Surrogate-model predictions

- c-Si, nearest-neighbour pair of an extra Cl atom between lattice sites and the Pd-on-Si substitution: surrogate HSE06 association energy for Pd_Si(-1) + Cl_i(+1) → Pd_Si–Cl_i(0) 1.25 eV
- monoclinic HfO2, indium substituting for hafnium paired with potassium on the hafnium site: ML-predicted HSE06 binding energy for In_Hf(-1) + K_Hf(0) → In_Hf–K_Hf(-1) 0.76 eV